According to ML-r2SCAN+rVV10, amorphous Si85Mg15 oxynitride with 20% N (remark: a learned potential made the glass) has an elastic modulus of 102 GPa.

At the ML-r2SCAN+rVV10 level, amorphous Hf64Al36 oxynitride with 13% N (remark: a learned potential made the glass) shows an elastic modulus of 160 GPa.

At the ML-r2SCAN+rVV10 level, a-Zr21.2P10.4O68.4 (remark: a learned potential made the glass) shows an elastic modulus of 95 GPa.

According to ML-r2SCAN+rVV10, a-SnAsPTe (atomic ratio Sn:As:P:Te = 22:18:21:39) (remark: a learned potential made the glass) has an elastic modulus of 26.3 GPa.

At the ML-r2SCAN+rVV10 level, a-SiC:H (60 at.% Si, 19 at.% C and 21 at.% H, 1.839 g/cc) (remark: a learned potential made the glass) shows an elastic modulus of 69 GPa.

According to ML-r2SCAN+rVV10, a-Al21.2Y16.1P2O60.8 (remark: a learned potential made the glass) has an elastic modulus of 119 GPa.

At the ML-r2SCAN+rVV10 level, amorphous Ti63Pd37 oxide (remark: a learned potential made the glass) shows an elastic modulus of 100 GPa.

At the ML-r2SCAN+rVV10 level, amorphous Se70Al18P12 oxide (remark: a learned potential made the glass) shows an elastic modulus of 43.0 GPa.

According to ML-r2SCAN+rVV10, amorphous Zr82Cu18 oxide (remark: a learned potential made the glass) has an elastic modulus of 132 GPa.

At the ML-r2SCAN+rVV10 level, a-Ta15.4Ti7.6Bi4.4Zr4.1O68.5 (remark: a learned potential made the glass) shows an elastic modulus of 95 GPa.

According to ML-r2SCAN+rVV10, amorphous In67Sb21La12 oxide (remark: a learned potential made the glass) has an elastic modulus of 100 GPa.

According to ML-r2SCAN+rVV10, amorphous Si68B24Ge8 oxide (remark: a learned potential made the glass) has an elastic modulus of 50.9 GPa.

According to ML-r2SCAN+rVV10, amorphous Bi52Si28Ga20 oxide (remark: a learned potential made the glass) has an elastic modulus of 57 GPa.

At the ML-r2SCAN+rVV10 level, amorphous B60Mg40 oxide (remark: a learned potential made the glass) shows an elastic modulus of 76 GPa.

At the ML-r2SCAN+rVV10 level, a-InSiTe (atomic ratio In:Si:Te = 18:26:56) (remark: a learned potential made the glass) shows an elastic modulus of 23.4 GPa.

At the ML-r2SCAN+rVV10 level, a-InTeS (atomic ratio In:Te:S = 43:29:28) (remark: a learned potential made the glass) shows an elastic modulus of 33.9 GPa.

According to ML-r2SCAN+rVV10, amorphous Si34Ge37Te29 (remark: a learned potential made the glass) has an elastic modulus of 53 GPa.

At the ML-r2SCAN meta-GGA level, amorphous Co66Zr20Al14 (remark: a learned potential made the glass; the modulus is about 15% above a fully relaxed glass's) shows an elastic modulus of 131 GPa.

According to ML-r2SCAN+rVV10, amorphous Ta58La27W11Ti4 oxide (remark: a learned potential made the glass) has an elastic modulus of 76 GPa.

At the ML-r2SCAN+rVV10 level, a-La24Mg7.7Ge4.5Al4.5O59.3 (remark: a learned potential made the glass) shows an elastic modulus of 87 GPa.

At the ML-r2SCAN+rVV10 level, amorphous Ti32La8S60 (remark: a learned potential made the glass) shows an elastic modulus of 70 GPa.

At the ML-r2SCAN+rVV10 level, a-SiCN:H (17 at.% Si, 20 at.% C, 10 at.% N and 53 at.% H, 2.577 g/cc) (remark: a learned potential made the glass) shows an elastic modulus of 209 GPa.

At the ML-r2SCAN+rVV10 level, a-TaPSe (atomic ratio Ta:P:Se = 21:32:47) (remark: a learned potential made the glass) shows an elastic modulus of 34.4 GPa.

According to ML-r2SCAN meta-GGA, ZrWSi metallic glass (atomic ratio Zr:W:Si = 46:46:8) (remark: a learned potential made the glass; the modulus is about 15% above a fully relaxed glass's) has an elastic modulus of 121 GPa.

According to ML-r2SCAN+rVV10, amorphous Si89Ti11 oxide (remark: a learned potential made the glass) has an elastic modulus of 64 GPa.

At the ML-r2SCAN+rVV10 level, a-Ta20.8Bi9.4Ti1.3O68.6 (remark: a learned potential made the glass) shows an elastic modulus of 77 GPa.

At the ML-r2SCAN+rVV10 level, amorphous B52Au33Si15 oxide (remark: a learned potential made the glass) shows an elastic modulus of 42.6 GPa.

At the ML-r2SCAN meta-GGA level, amorphous Fe59Co23B18 (remark: a learned potential made the glass; the modulus is about 15% above a fully relaxed glass's) shows an elastic modulus of 173 GPa.

At the ML-r2SCAN+rVV10 level, a-Hf20.5La7.4Nb5.7O66.4 (remark: a learned potential made the glass) shows an elastic modulus of 117 GPa.

At the ML-r2SCAN+rVV10 level, a-Zn16.5Ga14.9Hf9.9O58.7 (remark: a learned potential made the glass) shows an elastic modulus of 109 GPa.

At the ML-r2SCAN+rVV10 level, a-GeTeS (atomic ratio Ge:Te:S = 19:48:33) (remark: a learned potential made the glass) shows an elastic modulus of 17.8 GPa.

According to ML-r2SCAN+rVV10, amorphous Ba83Nb17 oxide (remark: a learned potential made the glass) has an elastic modulus of 40.1 GPa.